Surrogate-model predictions for known or invented materials.

With ML-r2SCAN, we obtain for CsMo3Te3 (P63/m) an imaginary part of the interband dielectric function at 1.5 eV of 2.32.
With ML-r2SCAN, we obtain for tetragonal Cu9In3Al6La3Ge2 (I-4m2) an imaginary part of the interband dielectric function at 1.5 eV of 22.6.